These calculated values have been blurred a little, so none is exact

crystal & space group & system & functional & remark & result \\
\hline
w-AlN & - & Sc_{Al}–Sc_{Al} & approximate hybrid DFT (HSE06) & - & binding energy (positive if they attract) (Sc_Al(0) + Sc_Al(0) + e⁻ → Sc_Al–Sc_Al(-1)) 0.04 eV \\
4H-SiC & #186 & Cᵢ–Ge_{Si} & approximate hybrid DFT (HSE06) & - & binding energy (positive if they attract) (between neutral defects) -0.21 eV \\
β-Ga2O3 & C2/m & Si on Ga's site next to a vacancy of Ga & approximate hybrid DFT (HSE06) & Si_Ga–v_Ga can rearrange into a lower defect; v_Ga can rearrange into a lower defect & binding energy (positive if they attract) (between neutral defects) 3.34 eV \\
monoclinic ZrO2 & P21/c & Ga on Zr's site next to Ge on Zr's site & approximate hybrid DFT (HSE06) & - & binding energy (positive if they attract) (between neutral defects) 0.42 eV \\